Learned estimates of DFT results for possibly hypothetical materials

crystal & symmetry & system & functional & remark & result \\
\hline
bilayer RhSe & - & - & ML-r2SCAN+rVV10 & this method failed a lab check & separation work 0.541 J/m² \\
Sr₂Mn₃O₉ & P2₁ & - & ML-PBEsol+U & - & static k value 16.0 \\
P63/mmc C(0001) on P3121 BaZnO2(0001) & - & - & ML-r2SCAN+rVV10 with HSE06 band edges & this method failed a lab check & barrier height Φ_Bn 2.72 eV \\
Ag (silver) & Fm3̄m & dilute solid solution of antimony & ML-r2SCAN & - & heat of solution ΔH_sol from the pure element 0.23 eV \\